compound & space group & case & method & remark & result \\
\hline
amorphous Ta77Mo23 oxide & - & - & ML-r2SCAN with HSE06's shift & a learned potential made the glass; this method failed a lab check & predicted optical band gap E$_g$ from the Tauc plot 4.17 eV \\
crystalline MgNb on amorphous ZrO2 & - & - & ML-r2SCAN meta-GGA & a learned potential made the glass & W$_{sep}$ (unrelaxed) 2.91 J/m^2 \\
BaSbO$_2$Cl & #63 & molybdenum atom occupying an antimony lattice site & ML-r2SCAN with HSE06 band edges & further charges may be stable & E(0/+) - E$_{VBM}$ 1.81 eV \\
Ta$_3$W$_2$Ir (111) surface & #123 & - & ML-r2SCAN meta-GGA & - & E$_{vac}$ − E$_F$ 4.37 eV \\
Re(0001)/Mg$_2$SiO$_4$(100) interface & - & - & ML-r2SCAN+rVV10 with HSE06 band edges & - & electron injection barrier 3.25 eV \\
Ba3P2Se8 & P21/c & - & ML-r2SCAN+rVV10 & - & hole effective mass 0.92 mₑ \\
amorphous S68Mg32 oxide & - & - & ML-r2SCAN with HSE06's shift & a learned potential made the glass; this method failed a lab check & predicted optical band gap E$_g$ from the Tauc plot 6.90 eV \\
Mo$_4$Co$_3$Ti$_5$ & #10 & - & ML-r2SCAN, quasi-harmonic to first order & - & r²SCAN orientation-averaged coefficient of linear thermal expansion at 300 K 7.5 10⁻⁶/K \\
Pd(111)/Li-terminated LiAlO$_2$(101) interface & - & - & ML-r2SCAN+rVV10 with HSE06 band edges & - & electron injection barrier 3.38 eV \\
NiRhCuGe & #216 & - & ML-HSE06 hybrid DFT & - & predicted electronic band gap 0.00 eV \\
PrRhPb & #189 & - & ML-r2SCAN meta-GGA & - & bulk resistivity at room temperature 93 μΩ cm \\
ScNiSb & #194 & - & ML-r2SCAN meta-GGA & - & plasma energy 2.95 eV \\
Ba$_7$Sr$_4$Ca (310) surface & #12 & - & ML-r2SCAN meta-GGA & - & E$_{vac}$ − E$_F$ 2.47 eV \\
NbCr$_2$C$_2$ (10$\bar{1}$2) surface & #194 & - & ML-RPBE & - & DFT-RPBE adsorption energy E$_{ads}$ of O -1.57 eV \\
MoSeS & #186 & antimony atom occupying a molybdenum lattice site & ML-r2SCAN+rVV10 with HSE06 band edges & further charges may be stable & E(0/+) - E$_{VBM}$ 0.05 eV \\
Cu$_2$CdSnS$_4$(001) grown on hexagonal MoTe$_2$(0001) & - & - & ML-r2SCAN+rVV10 with HSE06 band edges & - & valence band discontinuity ΔE$_v$ (positive if higher in the film) 0.07 eV \\
Hf$_2$Lu$_6$N (01$\bar{1}$3) surface & #164 & - & ML-r2SCAN meta-GGA & - & E$_{vac}$ − E$_F$ 3.49 eV \\
Ca$_3$GaAs$_3$ (100) surface & #62 & - & ML-BEEF-vdW, on RPBE's structures & - & OH adsorption energy (BEEF-vdW) -0.58 eV \\
MnVSe$_2$O$_8$ (11$\bar{3}$) surface & #14 & - & ML-r2SCAN+D4 & - & surface energy 0.39 J/m^2 \\
Fm-3m PbSe(100) on Fm-3m SnF3(100) & - & - & ML-r2SCAN+rVV10 & this method failed a lab check & interfacial work of separation 0.32 J/m^2 \\
GaF$_3$ (310) surface & #227 & - & ML-r2SCAN meta-GGA & - & ionisation energy 9.95 eV \\
Cs$_2$SrGeO$_4$ (100) surface & #82 & from the bulk band edges & ML-HSE06 hybrid DFT & - & ionisation energy 6.29 eV \\
Sr$_2$ZnCrO$_6$ & #2 & one chromium and one zinc atom with their lattice sites swapped, charge: 0 & ML-r2SCAN+U & - & close anti-site pair energy 1.24 eV \\
Sr0.5Pb0.5Zr0.25Ti0.75O3/LaAl0.25Sc0.75O3 on Sr0.5Pb0.5Zr0.25Ti0.75O3(001) & - & - & an ML model of a dielectric-dependent hybrid + SOC & this method failed a lab check & conduction band discontinuity ΔE$_c$ (positive if higher in the second layer) 2.79 eV \\
Zr$_2$Ga$_2$TeSe$_3$ & #156 & - & ML-r2SCAN+rVV10 & - & bulk elastic modulus 35.8 GPa \\
Al(111) contact to KNbO$_3$(010) & - & - & ML-r2SCAN+rVV10 with HSE06 band edges & this method failed a lab check & electron injection barrier -0.14 eV \\
Cs$_2$K$_2$LiScF$_8$ & #14 & - & ML-r2SCAN meta-GGA & - & average electron effective mass 2.56 mₑ \\
Y$_{40}$Bi$_5$Sb$_8$As$_{12}$S$_{15}$ & #166 & - & ML-r2SCAN meta-GGA & - & modulus of rigidity (G) 48.9 GPa \\
TeAt$_2$Cl$_2$ (011) surface & #71 & - & ML-r2SCAN+rVV10 & - & ionisation energy 6.44 eV \\
NaSbNb2O5F6 & C2/c & (001) surface & ML-r2SCAN meta-GGA & - & ionisation energy 8.19 eV \\
LaWO$_4$I & #12 & - & ML-r2SCAN meta-GGA & - & predicted electronic band gap 2.08 eV \\
NaCu$_4$O$_8$ & #12 & - & ML-r2SCAN meta-GGA & - & predicted electronic band gap 0.00 eV \\